- Cu$_{13}$Ni$_{2}$Ir$_{4}$PtRh in C2/m, no. 12: ML-r²SCAN states at Fermi level 0.65 per eV per atom
- CrMn$_{3}$Co$_{4}$ in I4/mmm, no. 139: ML-r²SCAN states at Fermi level 0.475 per eV per atom
- CoRu$_{4}$Rh$_{3}$ in P$\bar{6}$m2, no. 187: ML-r²SCAN states at Fermi level 0.94 per eV per atom
- Ca7TiAl14NiAg in F-43m: ML-r²SCAN states at Fermi level 0.378 per eV per atom